| Crystal | Space group | System | Theory | Result |
|---|---|---|---|---|
| tetragonal BaCu<sub>2</sub>O<sub>2</sub>(001)/cubic BeS(100) heterojunction | - | - | ML-r²SCAN+rVV10 with HSE06 band edges | valence band offset E<sub>v</sub>(film) − E<sub>v</sub>(substrate) 0.26 eV |
| RbW2ReTe3 | R-3m | (01-12) surface | ML-r²SCAN+rVV10 | electron work function 3.36 eV |